Surrogate-model predictions

| crystal | case | theory | result |
|---|---|---|---|
| m-hafnium oxide | Br at the O position next to the Li interstitial | estimated DFT-HSE06 | association energy (Fermi level at the host's own trapped hole's level, > 0 is attractive) -0.35 eV |
| 4H-silicon carbide | Ge at the C position next to a Si-site vacancy | ML-DFT-HSE06 | association energy (Ge_C[+] + V_Si[0] ⇌ (Ge_C-V_Si)[+], > 0 is attractive) 3.35 eV |
| sapphire (alumina) | W at the Al position next to Zr at the Al position | ML-estimated DFT-HSE06 | association energy (W_Al[+] + Zr_Al[+] ⇌ (W_Al-Zr_Al)[2+], > 0 is attractive) -0.11 eV |